ML estimates for possibly hypothetical materials (not first-principles results)

BeAlSbSe in P3m1
functional: ML-r²SCAN+rVV10
shear modulus of elasticity: 36.7 GPa

C₁₅H₁₈N₂O₄ in P1̄, triclinic
functional: ML-r²SCAN+rVV10
shear modulus of elasticity: 5.9 GPa

BaAg₆Sn₂ intermetallic in P4/mmm, tetragonal
functional: ML-r²SCAN+rVV10
estimated bandgap energy: 0.00 eV

rubidium gadolinium fluoride (Rb₂GdF₆) in R3, rhombohedral
functional: ML-r2SCAN meta-GGA
formation enthalpy: -3.30 eV atom⁻¹

Li3PtSc3O8 in R-3m
functional: ML-r2SCAN meta-GGA
valence-band hole effective mass: 2.68 mₑ

Hf₃O₃N₂ in Cmcm, orthorhombic, lead substitutional on nitrogen
functional: an ML model of the study of a defect (r²SCAN, against HSE06's band edges)
remark: further charges may be stable
formation energy of the defect with the Fermi level at mid-gap, under growth conditions that favour it: 4.91 eV

silver copper fluoride (AgCuF₃) in R3c, rhombohedral
functional: ML-r2SCAN meta-GGA
valence-band hole effective mass: 6.7 mₑ

P42/mnm MgH2(101) on I-42d CuInSe2(110), fit 2
functional: ML-r²SCAN+rVV10 with HSE06 band edges
valence band discontinuity ΔE_v (positive if higher in MgH₂): -2.04 eV

SrCaO2 in I41/amd, La on Sr's site
functional: ML-r²SCAN with HSE06 band edges
remark: further charges may be stable
(+/0) charge transition level above the VBM: 5.02 eV

film of hexagonal Nb₃S₄ (101̄0) on tetragonal SnO₂ (101)
functional: ML-r²SCAN+rVV10
remark: this method failed a lab check
interfacial work of separation: 1.99 J/m²

gold gallium silicide (AuGaSi₄) in P2/m, monoclinic
functional: ML-HSE06 hybrid DFT
estimated bandgap energy: 0.00 eV

LaSc0.25Y0.75O3/BiSc0.25In0.75O3 on PbHfO3(001)
functional: an ML model of a dielectric-dependent hybrid + SOC
remark: this method failed a lab check
valence band discontinuity ΔE_v (positive if higher in LaSc₀.₂₅Y₀.₇₅O₃): -0.84 eV